Estimates from a network trained on simulations for possibly hypothetical materials (not simulated directly)

Crystal & Space group & System & Theory & Result \\
\hline
CoB & I41/amd & (001) surface & an ML model of the study of adsorption in HSE06+D4 (starting from r²SCAN's structures) & H adsorption energy (HSE06+D4) -0.39 eV \\
Ga & Fm-3m & (111) surface & an ML model of the study of adsorption in HSE06 (starting from r²SCAN+rVV10's structures) & DFT-HSE06 adsorption energy of atomic oxygen 0.38 eV \\
MnNi$_2$Pt$_3$ & P$\bar{3}$m1, No. 164 & (0001) surface & ML-RPBE & RPBE-calculated adsorption energy E$_{ads}$ for CO -1.03 eV \\
La2SbS & P-3m1 & (20-21) surface & ML-RPBE & C adsorption energy (RPBE) 3.23 eV \\